- tetragonal ZnF2(100)/cubic CeO2(110): ML-r²SCAN+rVV10 with HSE06 band edges hole barrier from ZnF2 into CeO2 -1.92 eV
- As2S3 (P21/c, #14): ML-r2SCAN electronic contribution to the dielectric constant from r2SCAN 6.74
- amorphous SiO2–HfO2 dielectric stack incorporating a layer of Pb–Sr–O with cation fractions of 75% Pb and 25% Sr: ML-r2SCAN (remark: a learned potential made the glass; this method failed a lab check; the HfO2 is largely crystalline) threshold voltage shift -1.012 V
- GaSb/Zn0.3125Mg0.6875Se on GaSb(110): ML-HSE06 with spin–orbit coupling (remark: this method failed a lab check) electron barrier from GaSb into Zn0.3125Mg0.6875Se -0.11 eV
- AtBi3S4 (P4/mmm, #123): ML-r2SCAN hole effective mass 0.52 m0
- a-Ge20Si6Sb18Te56: ML-HSE06 (remark: a learned potential made the glass) predicted bandgap without tail states 1.32 eV
- CsNi2O5P (P-1, #2): ML-HSE06 predicted E_gap 4.56 eV
- Ba3Al2O5Te (P213), Ba migration by the interstitial mechanism, charge: 1, path: the easiest: ML-HSE06 on a learned potential's paths migration barrier 0.53 eV
- FeMg8Te12Zn3 (P1, #1): ML-r²SCAN+rVV10 formation energy per atom -0.77 eV atom⁻¹
- NiPr2Zn (Amm2, #38), V_Pr× defect, Pr-rich: ML-r2SCAN E_form 2.24 eV
- interface between TiPdGe and AlAs(110): ML-r2SCAN γ_int 0.94 J/m2
- Sn3Ga5 (Cmcm), neutral Ga vacancy, Ga-rich: ML-r2SCAN E_form 0.15 eV